crystal, method, estimated E_g [eV]
tetragonal chalcocite (Cu2S), ML-GW (G0W0@r2SCAN), 1.03